{"formula": "O18 Sr1 V13", "sg": "P1", "xc": "ML-hybrid DFT (HSE06)", "estimated VBM–CBM gap [eV]": 1.29}
{"formula": "C₁₆H₁₃N₃S₂", "sg": "P2₁", "xc": "ML-hybrid DFT (HSE06)", "estimated VBM–CBM gap [eV]": 3.32}